Surrogate-model predictions

ML-HSE06 gives the Mn interstitial in the first coordination shell of the O vacancy in monoclinic HfO2 (remark: shallow levels aren't counted) a (+2/+1) level measured from the valence band maximum of 3.4 eV.
surrogate HSE06 gives Al on Si's site next to Au on Si's site in diamond cubic Si (Fd-3m) a neutral-state association energy of 1.33 eV.
ML-HSE06 gives a vacant Ti site as a nearest neighbour of the Cl-on-O substitution in tetragonal SrTiO3 an energy gain upon Cl_O(+1) + v_Ti(-2) → Cl_O–v_Ti(-1) of 1.26 eV.
ML-predicted HSE06 predicts that the S_P-V_Ga complex in zinc-blende GaP (F-43m) (remark: shallow levels aren't counted) has a 0/-1 charge-state transition energy above the VBM of 0.49 eV.
estimated HSE06 predicts that boron substituting for carbon next to an extra, interstitial hydrogen atom in diamond (C) has a binding energy (positive if they attract) (B_C(-1) + H_i(-1) → B_C–H_i(-2)) of -1.33 eV.
ML-hybrid DFT (HSE06) predicts that substitutional vanadium paired with a C interstitial defect in diamond-cubic Ge (remark: shallow levels aren't counted) has a (+1/0) CTL above the VBM of 0.18 eV.
ML-predicted r2SCAN gives interstitially diffusing W in the 0 charge state in AlAs (zinc-blende) a rate-limiting migration barrier of 1.56 eV.
ML-estimated HSE06 gives F at an interstitial site adjacent to a single Sc atom replacing Y in bixbyite Y2O3 a binding energy (positive if they attract) (between neutral defects) of 0.19 eV.
estimated HSE06 gives the Re_Ce-W_Ce pair in ceria (CeO2) (Fm-3m) (remark: shallow levels aren't counted) a transition level above valence band (+3/+2) of 2.64 eV.
ML-HSE06 predicts that the Si_O-O_i complex in α-quartz SiO2 has a fixed-charge binding energy (q = -2) of 2.48 eV.
ML-estimated HSE06 predicts that the Li_Zn-Sr_In pair in InGaZnO4 (P2/m) (an ordered alloy) (remark: shallow levels aren't counted) has a E_C − ε(+2/+1) of 2.98 eV.
ML-predicted HSE06 predicts that the first-neighbour pair formed by substitutional Te on the O site and interstitial F in monoclinic ZrO2 (P21/c) has a binding energy (positive if they attract) (between neutral defects) of 1.64 eV.
ML-r2SCAN predicts that the -2 state of S atom at an interstitial site in quartz-type GeO2 has a migration barrier of 0.43 eV.
surrogate HSE06 gives a nearest-neighbor pair of Lu on the In site and C replacing a P atom in zinc-blende InP (remark: shallow levels aren't counted) a (0/-1) level measured from the valence band maximum of 0.08 eV.
ML-estimated HSE06 gives scandium at a copper site beside lithium at a copper site in cuprite Cu2O a binding energy (positive if they attract) (Li_Cu(0) + Sc_Cu(0) → Li_Cu–Sc_Cu(0)) of 0.13 eV.
surrogate HSE06 predicts that substitutional B on the W sublattice paired with a vacant Se site in 2H-WSe2 has a E_B (neutral) of 1.14 eV.
ML-HSE06 predicts that the 1NN complex of Cd substituting for Mg with Cu at an interstitial site in rock-salt MgO has a binding energy for Cd_Mg(0) + Cu_i(+1) → Cd_Mg–Cu_i(+1) of 0.19 eV.
surrogate HSE06 predicts that the 1NN complex of a single C interstitial with the I-on-N substitution in wurtzite AlN (remark: shallow levels aren't counted) has a (+6/+4) level measured from the valence band maximum of 0.18 eV.
ML-predicted HSE06 gives the La_C-Cl_i pair in 4H-SiC a binding energy with pair and constituents neutral of 2.66 eV.
estimated HSE06 predicts that a single N atom replacing Si and Ru occupying one Ge site side by side in zinc-blende SiGe (F-43m) (an ordered alloy) has a binding energy (attraction positive) for N_Si(0) + Ru_Ge(+1) → N_Si–Ru_Ge(+1) of 1.61 eV.
estimated HSE06 predicts that interstitially diffusing Fe in the +3 charge state in litharge-type SnO has a migration barrier of 0.74 eV.
estimated HSE06 predicts that C on S's site next to interstitial Cr in bulk 2H-WS2 has a binding energy for C_S(-1) + Cr_i(+2) → C_S–Cr_i(+1) of 1.88 eV.
ML-estimated HSE06 gives Ba in place of one Ga atom next to substitutional O on the N sublattice in wurtzite GaN (P63mc) a binding energy (attraction positive) for Ba_Ga(+1) + O_N(+1) → Ba_Ga–O_N(+2) of 0.45 eV.
ML-r2SCAN gives C on the O site paired with a O vacancy with charge -2 in zircon, ZrSiO4 a rate-limiting migration barrier of 3.93 eV.
surrogate r2SCAN gives migration of interstitial nitrogen in CdTe (F-43m) (zinc-blende, charge -2) a rate-limiting migration barrier of 1.06 eV.
surrogate HSE06 predicts that Re on Ga's site next to a vacancy of Sb in zinc-blende GaSb has a binding energy (positive if they attract) (Re_Ga(0) + v_Sb(-1) → Re_Ga–v_Sb(-1)) of 0.98 eV.
ML-estimated HSE06 predicts that Ti at a site normally held by B with the Si-on-B substitution as its nearest neighbour in bulk hexagonal BN (remark: shallow levels aren't counted) has a -1/-2 level relative to the VBM of 5.33 eV.
ML-estimated HSE06 gives Sr on In's site next to Sr on In's site in c-In2O3 (remark: shallow levels aren't counted) a 0/-1 level relative to the VBM of 1.02 eV.
ML-estimated HSE06 predicts that a complex of F in place of one N atom and Zr in place of one Si atom in orthorhombic Si2N2O has a binding energy evaluated at the conduction band's bottom of 0.14 eV.
ML-estimated HSE06 predicts that the 1NN complex of a single Fe interstitial with interstitial K in rutile TiO2 has a binding energy (positive if they attract) (Fe_i(+3) + K_i(+1) → Fe_i–K_i(+4)) of -0.04 eV.
ML-r2SCAN gives Sb(Zn) diffusing via V(Zn) with charge +1 in ZnTe (zinc-blende) a hopping barrier for long-range diffusion of 1.74 eV.
ML-estimated r2SCAN predicts that Si migration by the vacancy mechanism in ZrN (Fm-3m) (rock-salt, on N's site, paired with a vacancy of N) has a long-range migration barrier of 4.07 eV.